# Properties predicted by machine learning for known or invented materials

- FeHfAlSi2 (P-3c1): ML-r2SCAN bulk modulus B0 143 GPa